Rough figures, taken from calculations and perturbed at random.

Next is N on Te's site next to N on Te's site in ZnTe (F-43m) (remark: the host may rearrange around N_Te–N_Te(+2)), where approximate HSE puts the E(2-/2+) - E_VBM at about 1.06 eV.
For the tetragonal Bi2O2Se(103)/cubic ThO2(110) heterojunction, the approximate r2SCAN+rVV10 with HSE06 band edges Ev(film) - Ev(substrate) is about 1.7 eV.
The table lists the approximate HSE E(2+/4+) - E_VBM for a nearest-neighbor P_C–F_C pair in 4H-SiC (remark: F_C–P_C(+4) may not be converged) as about -0.2 eV.
Result for the rhombohedral Sb2Te2Se(0001)/rhombohedral Al2O3(0001) heterojunction, approximate r2SCAN+rVV10 with HSE06 band edges level, Ev(film) - Ev(substrate): about 1.46 eV.
System: B replacing Ga or In at the interface of In0.25Ga0.75As grown on GaAs(001) (areal density 0.78 × 10¹⁴ cm⁻²); functional: approximate r²SCAN; ΔE_seg (GaAs bulk → interface): about -0.1 eV.
Entry for Be dissolved in W at 800 K: approximate r²SCAN ΔE_seg (deepest site) = about -2.8 eV.
Evaluating the E(Ge site, 3rd atomic layer of Ge) − E(main interface site) for GaAs on Ge(001) with Bi incorporated on Ge sites at the interface (areal density 1.55 × 10¹⁴ cm⁻²) with approximate HSE gives about 0.01 eV.
For reference, the approximate HSE metastable E_CBM - E(2-/-) for a nearest-neighbor Sr_Hf–Sr_Hf pair in monoclinic HfO2 (remark: the host may rearrange around Sr_Hf–Sr_Hf(-2)) is about 5.2 eV.
Going by approximate HSE, the binding energy of the complex ((Y_Zr-v_O)⁻ from Y_Zr⁻ + v_O⁰, energy cost of separating the pair) for a nearest-neighbor v_O–Y_Zr pair in monoclinic ZrO2 (#14) should be about -0.3 eV.
With the approximate r²SCAN functional, the ΔE_seg (GaN bulk → interface) for Al in place of Ga or In at the interface of In0.25Ga0.75N on GaN(0001) (2.85×10¹⁴ per cm²) works out to about -0.01 eV.
Note that the approximate HSE highest transition state energy for dopant hopping for diffusion of the Na_Zn-v_Zn complex in zinc-blende ZnS (3- charge state) (remark: The guest and the vacancy have formal charges of one sign, so they may repel, and be kept together only by the definition; In r2SCAN a form with the empty site further from the guest, or the host further rearranged, lies up to 0.3 eV below the lowest compact form; The r2SCAN search in 216 sites also met a path whose top is at only about 0.9 eV) is 0.32 eV.
What does approximate HSE give for the binding energy of the complex (Fermi level at the host's own trapped hole's level, energy cost of separating the pair) of a nearest-neighbor Ta_Zr–Si_Zr pair in monoclinic ZrO2 (#14)? about 0.14 eV.
